{"compound": "AlBa3As3", "space_group": "Cmce", "system": "O_As center", "method": "an ML model of the study of a defect (r2SCAN+rVV10, against HSE06's band edges)", "remark": "further charges may be stable", "defect's formation energy in mid-gap, under the growth that favours it [eV]": 1.02}